Estimates, from a fitted model

# ML-estimated elastic constant C11 [GPa]; ML-estimated modulus of compression [GPa]; ML-estimated thermal conductivity [W/(m K)]; ML-estimated formation enthalpy [eV atom⁻¹]
ZrTa6Nb5 240 172 26 -0.05
Ti0.6Nb0.4B1.97 (space group P6/mmm) 652 259 100 -0.99
GePt3 284 229 1.5 -0.40
YGa1.9Al0.1 172 75 17 -0.70
Cs0.03K0.97RbCl2 38.3 17.1 2.2 -2.25
KTe2 28.4 15.4 0.8 -0.62
Ti0.96Hf0.04 162 105 18 -0.03
MoTaV 340 232 48 -0.11
BRu2 452 322 19 -0.15
TlHg3Rh 104 61 10 -0.07
V0.07Mo0.93 450 259 120 -0.03
Si0.98Al0.02 147 92 48 -0.03
Ba2.99Mg0.01Sc0.03Fe1.97Si3O12 153 94 3.2 -2.96
Ca2Be3Br10 31.2 15.9 1.2 -1.68
MgTe2S2 68 38.1 1.3 -0.60
Mn0.06Zn0.94H2O2 65 42.2 5.3 -1.35
Pd0.96Pt0.04 243 198 65 -0.02
NiH2 222 144 40 0.01
CaSi5Rh 193 109 9 -0.44
ordered Cs0.5K0.5F 57 28.5 1.2 -2.92
DyAlSeO6 299 155 5.0 -2.53
AlVO4 253 120 4.4 -2.80
ZnH2 38.5 23.2 5.0 0.04
TiTaPt 323 216 11 -0.65
Eu3Mn10Ga29Co6 168 96 8 -0.35
Na0.9Sr0.1 10.2 7.6 58 -0.02
Cd3F12Li2Sn 115 72 1.9 -2.68
Sr3(NdO3)2 172 99 1.6 -3.36
Li2Si5 106 63 7.5 -0.08
BaZnC2O6 (space group R-3) 169 73 2.0 -2.12
MnGaV 195 129 11 -0.26
Ba0.97Sr0.03ZrO3 308 155 6.0 -3.69